formula; method; remark; Schottky barrier Φn [eV]
TiAlN2(001) (P4/mmm) [rock salt (100)]/BaTe3(001) (P-42_1m); ML-r2SCAN+rVV10 with HSE06 band edges; this method failed a lab check; 0.45
PrB6(111) (Pm-3m)/SiGe(110) (F-43m); ML-r2SCAN+rVV10 with HSE06 band edges; "this method failed a lab check; 4f levels left out"; 0.78